Estimated by a model fitted to DFT

Pm-3m YZn(110) on Pnma Ru2Si(010) | ML-estimated r2SCAN+rVV10 | work of separation: 3.5 J/m²
Bi₂Te₂S (0001) (R-3m)/SrZn₂P₂ (0001) (P-3m1) interface | ML-estimated r2SCAN+rVV10 | work of separation: 0.5 J/m²
Pd₃S (111) (Cmcm)/NbB (001) (Cmcm) interface | ML-estimated r2SCAN+rVV10 | work of separation: 4 J/m²
Au (111) (Fm-3m)/NdGa₂ (10-12) (P6/mmm) interface | ML-estimated r2SCAN+rVV10 | work of separation: 2.4 J/m²